Estimates from a network trained on simulations for possibly hypothetical materials (not simulated directly):

monoclinic Au₃PdSi₄ (201) in Pm by an ML model of the study of adsorption in HSE06+D4 (starting from r2SCAN's structures) -> ΔE_F* (HSE06+D4) -1.51 eV
orthorhombic Sn₃CuInMg₄Ca₃ (001) in Pbcm by ML-r2SCAN -> r²SCAN adsorption energy of H₂O -0.81 eV
Ru2Bi5 in C2/c, (20-1) surface by ML-BEEF-vdW, on RPBE's structures -> energy of adsorption E_ad of sulfur at the BEEF-vdW level -0.52 eV
hexagonal LaAcTe (30-31) in P-6m2 by ML-RPBE -> O adsorption energy (RPBE) -3.08 eV
hexagonal Pd₂As (11-21) by ML-r2SCAN -> hydrogen adsorption energy calculated with the r²SCAN functional -0.33 eV
trigonal Y₃Se₂S (0001) in P-3m1 by ML-RPBE -> O adsorption energy (RPBE) -2.43 eV
monoclinic Pb₂Fe₅Cd₆Ta₃O₂₃ (001) in P2₁ by ML-RPBE -> RPBE E_ad(OH) 1.02 eV
orthorhombic Cd₂HoTb₃ (010) in Pmmn by an ML model of the study of adsorption in HSE06+D4 (starting from r2SCAN's structures) -> E_ads of CO (HSE06+D4) -3.00 eV
tetragonal SnFePt₆ (112) in P4/mmm by ML-RPBE -> RPBE E_ad(OH) 0.42 eV
tetragonal CaYSi (001) in P4/nmm by ML-r2SCAN -> r²SCAN adsorption energy of COOH -2.33 eV
cubic Co₂₇Mn₂₆Lu (100) in Pm-3m by ML-RPBE -> H adsorption energy (RPBE) -0.60 eV
tetragonal Sc₄GeS₃ (114) in I4/mmm by an ML model of the study of adsorption in HSE06+D4 (starting from r2SCAN+rVV10's structures) -> ΔE_O* (HSE06+D4) -0.62 eV